Rough figures, taken from calculations and perturbed at random

Crystal, Symmetry, System, Method, Remark, Result
α-Al2O3, -, nearest-neighbor pair of magnesium replacing an aluminum atom and calcium on the aluminum site, approximate HSE06, the host may rearrange around Ca_Al–Mg_Al(+2); the host may rearrange around Ca_Al–Mg_Al(+1), +2/+1 level below the conduction band minimum 7.44 eV
4H-SiC, -, complex of Ga at a site normally held by Si and substitutional Si on the C site at nearest-neighbour separation, approximate HSE06, Ga_Si–Si_C can rearrange into a lower defect, distance of the 0/-1 level below the conduction band 1.76 eV
polar orthorhombic HfO2, -, Zr at a site normally held by Hf directly beside an empty O lattice site, approximate HSE06, -, CBM-referenced depth of ε(-1/-2) 0.32 eV
BN, F-43m, carbon atom occupying a boron site next to sulfur replacing a nitrogen atom, approximate HSE06, C_B–S_N can rearrange into a lower defect, charge transition level (+2/+1) below the conduction band minimum 2.02 eV